Machine-learning estimates, not calculations

| compound | space group | system | functional | result |
|---|---|---|---|---|
| 2H-MoS2 | P63/mmc | In on Mo's site next to Re on Mo's site | ML-HSE06 hybrid DFT | binding energy Eb (positive means attraction) for (In_Mo-Re_Mo)⁰ formed from In_Mo⁻ + Re_Mo⁺ 0.43 eV |
| monoclinic HfO2 | - | interstitial manganese paired with boron substituting for hafnium | ML-HSE06 hybrid DFT | binding energy Eb (positive means attraction) for (B_Hf-Mn_i)²⁺ formed from B_Hf⁻ + Mn_i³⁺ 2.96 eV |
| Cu2O | Pn-3m | Ag on Cu's site next to Zr on Cu's site | ML-predicted HSE06 hybrid DFT | binding energy Eb (positive means attraction) for EF at midgap 0.21 eV |
| diamond (C) | - | interstitial vanadium paired with substitutional antimony | ML-predicted HSE06 hybrid DFT | binding energy Eb (positive means attraction) for (Sb_C-vanadium_i)²⁺ formed from Sb_C⁺ + vanadium_i⁺ -0.28 eV |
| rhombohedral perovskite LaAlO3 | - | oxygen antisite on the lanthanum site paired with sodium substituting for aluminum | ML-estimated HSE06 hybrid DFT | binding energy Eb (positive means attraction) for EF at the CBM -0.7 eV |
| MgO | Fm-3m | P on O's site next to a vacancy of O | estimated HSE06 hybrid DFT | binding energy Eb (positive means attraction) for (P_O-V_O)⁰ formed from P_O⁻ + V_O⁺ 1.04 eV |
| wurtzite ZnO | P63mc | yttrium substituting for zinc paired with sodium substituting for zinc | ML-estimated HSE06 hybrid DFT | binding energy Eb (positive means attraction) for EF at the CBM 0.5 eV |
| 4H-SiC | - | interstitial chlorine paired with a carbon vacancy | ML-estimated HSE06 hybrid DFT | binding energy Eb (positive means attraction) for neutral defects 4.33 eV |